crystal & space group & case & method & isotopically pure average lattice thermal conductivity at 300 K (r2SCAN, BTE) [W/(m·K)] \\
\hline
rhombohedral Sc₄Zr₃O₁₂ (scandium zirconate) & R3, No. 146 & temperature: 300 & ML-r²SCAN & 3.2 \\